Estimates from a network trained on simulations (not simulated directly).

Calculations on Ir3Sn2Ge2 (C2/m) with ML-r2SCAN yield a heat of formation of -0.21 eV atom⁻¹. Calculations on CsK2RbMg4F12 (Cmcm, #63) (300 K) with ML-r2SCAN yield a κ$_L$ (isotopically pure) of 2.12 W/m-K. With ML-r2SCAN, we obtain for Ti6Zn5Ag (Immm) an estimated band gap of 0.00 eV. With ML-r2SCAN+rVV10, we obtain for tetragonal ZrAl$_3$(001) covered by monoclinic Zn$_3$Mo$_2$O$_9$(10$\bar{2}$) (remark: this method failed a lab check) a W$_{sep}$ of 1.72 J/m2. With ML-r2SCAN, we obtain for the Y_Ba–Ba_Y double antisite in BiAg$_5$Y$_4$Ba$_{12}$ (P$\bar{6}$m2) (charge: 0) a formation energy of a close antisite pair of 0.13 eV. With ML-r2SCAN, we obtain for a (10$\bar{1}$0)-oriented surface of AlY$_2$C (P6$_3$/mmc) a r²SCAN adsorption energy of O of -2.93 eV. Calculations on Ti$_3$Cu on amorphous HfO$_2$, with 4.5 O/nm² at the interface with ML-r2SCAN (remark: a learned potential made the glass) yield an unrelaxed work of adhesion of 3.81 J/m2. With ML-r2SCAN with hybrid band edges, we obtain for the amorphous Ca$_{0.7}$Si$_{0.3}$O$_{1.11}$N$_{0.12}$/GaSb interface (remark: a learned potential made the glass; this method failed a lab check) a conduction band lineup (insulator measured from the semiconductor) of 2.25 eV. Calculations on tetragonal AlInAs$_2$(001) [zincblende (100)] covered by cubic ScPd$_3$(110) with ML-r2SCAN+rVV10 (remark: this method failed a lab check) yield a W$_{sep}$ of 2.36 J/m2. Calculations on Ba24CrSe7O48 (Fm-3m) with ML-HSE06 yield an estimated band gap of 2.30 eV. Calculations on Hf$_3$Te$_5$ (P$\bar{1}$) with ML-r2SCAN+rVV10 yield a G of 32.0 GPa. Calculations on Be$_2$CdMg$_2$S$_5$ (I$\bar{4}$m2) with ML-HSE06 yield an ε$_{inf}$ of 4.46. With ML-r2SCAN, we obtain for Ir$_4$WAl$_3$ (I4/mmm) a B$_0$ of 270 GPa. With ML-r2SCAN, we obtain for the Zn_Ir–Ir_Zn double antisite in Zn$_3$Ir (P6$_3$/mmc) (charge: 0) a formation energy of a close antisite pair of 0.66 eV. Calculations on Sc6RhO12 (R-3) with ML-r2SCAN yield a CBM effective mass of 10.1 m₀. Calculations on a (100)-oriented surface of InZrCo$_2$ (Fm$\bar{3}$m) with ML-r2SCAN yield a WF of 4.06 eV.